# A fitted model's guesses for known or invented materials (not calculations)

Q: What does ML-DFT (r2SCAN) give for melilite-type Y₂Be₂GeO₇?
A: The maximum phonon gap is 56 cm⁻¹.

Q: What does ML-DFT (r2SCAN) give for Y₁₂VNi₄SnHg₂ [Cmc2₁, No. 36]?
A: The worst-axis ρ_0λ is 68 ×10⁻¹⁶ Ω m².